# Predictions of a model fitted to DFT for materials that may not exist

* Si2ON2 in Cmc21, Cl on O's site, in the growth that favours it most: ML-r2SCAN with HSE06 band edges (remark: further charges may be stable) energy of defect formation with the Fermi level at the gap centre 2.7 eV
* F3 I1 in R-3c, no. 167, F-site S, defect formation energy minimized over growth conditions: ML-r2SCAN with HSE06 band edges (remark: further charges may be stable) energy of defect formation with the Fermi level at the gap centre 3.3 eV
* Ag1 Ga1 Te3 Zn1 in Cm, no. 8, H interstitial: an ML model of the study of a defect (r2SCAN+rVV10, against HSE06's band edges) (remark: further charges may be stable) defect formation energy E_f (EF at midgap, most favorable chemical potentials) 1.7 eV
* Ba3 Nb2 O9 Zn1 in P-3m1, no. 164, Nb-site In, defect formation energy minimized over growth conditions: ML-r2SCAN with HSE06 band edges (remark: further charges may be stable) energy of defect formation with the Fermi level at the gap centre -0.3 eV
* Ca2 Li14 O9 in P-3, no. 147, O-site F, defect formation energy minimized over growth conditions: ML-r2SCAN with HSE06 band edges (remark: further charges may be stable) energy of defect formation with the Fermi level at the gap centre -0.2 eV
* Ca2 Sn1 Te4 Zn1 in R-3m, no. 166, H interstitial: an ML model of the study of a defect (r2SCAN+rVV10, against HSE06's band edges) (remark: further charges may be stable) defect formation energy E_f (EF at midgap, most favorable chemical potentials) 1.4 eV
* ordered Ga0.5Al0.5Sb in P-4m2, no. 115, Sb-site C, defect formation energy minimized over growth conditions: ML-r2SCAN+rVV10 with HSE06 band edges (remark: further charges may be stable) energy of defect formation with the Fermi level at the gap centre 1.9 eV
* Mg3HgS4 in P-43m, interstitial Ag: an ML model of the study of a defect (r2SCAN, against HSE06's band edges, with one trapped carrier's self-interaction removed) (remark: further charges may be stable) defect formation energy E_f (EF at midgap, most favorable chemical potentials) 0.9 eV
* ordered In0.75Ga0.25Sb in P-43m, no. 215, Ni interstitial: an ML model of the study of a defect (r2SCAN+rVV10, against HSE06's band edges) (remark: further charges may be stable) defect formation energy E_f (EF at midgap, most favorable chemical potentials) 1.9 eV
* Al3 Hg3 Nb1 O14 Si2 in P321, no. 150, Al vacancy, defect formation energy minimized over growth conditions: ML-r2SCAN with HSE06 band edges (remark: further charges may be stable) energy of defect formation with the Fermi level at the gap centre 4.7 eV
* Ga1 O4 Ta1 in Pnc2, no. 30, Ga-site Mo: an ML model of the study of a defect (r2SCAN, against HSE06's band edges) (remark: further charges may be stable) defect formation energy E_f (EF at midgap, most favorable chemical potentials) -0.4 eV
* Ag2 Rh1 S6 V2 in P-1, no. 2, Rh-site Mn, defect formation energy minimized over growth conditions: ML-r2SCAN with HSE06 band edges (remark: further charges may be stable) energy of defect formation with the Fermi level at the gap centre 0.2 eV
* MgMnN2 in R-3m, interstitial N, in the growth that favours it most: ML-r2SCAN with HSE06 band edges (remark: further charges may be stable) energy of defect formation with the Fermi level at the gap centre 5.4 eV
* BaCa(CO3)2 in P21/m, F on O's site, in the growth that favours it most: ML-r2SCAN with HSE06 band edges (remark: further charges may be stable) energy of defect formation with the Fermi level at the gap centre 2.4 eV
* Ca1 F1 La1 O4 in Pnma, no. 62, F vacancy, defect formation energy minimized over growth conditions: ML-r2SCAN with HSE06 band edges (remark: further charges may be stable) energy of defect formation with the Fermi level at the gap centre 0.7 eV
* SnGe7Te8 in R3m, N on Te's site: an ML model of the study of a defect (r2SCAN+rVV10, against HSE06's band edges) (remark: further charges may be stable) defect formation energy E_f (EF at midgap, most favorable chemical potentials) 2.1 eV